{"formula": "SrMg6Ag7", "sg": "Ama2", "xc": "ML-r2SCAN", "shear modulus of elasticity [GPa]": 22.2}
{"formula": "monolayer α-In2Se3 (octahedral In down) contacted by Zn(10-10)", "xc": "ML-r2SCAN+rVV10 with HSE06 band edges", "remark": "this method failed a lab check", "Ec − EF at the interface [eV]": -0.49}
{"formula": "NbRh on InAlAs2(001)", "xc": "ML-r2SCAN", "interfacial energy σ [J/m²]": 0.57}
{"formula": "In2Ge2O7(110) [C2/m] with a Ta(100) [Im-3m] overlayer", "xc": "ML-r2SCAN+rVV10 with HSE06 band edges", "remark": "this method failed a lab check", "Ec − EF at the interface [eV]": -0.13}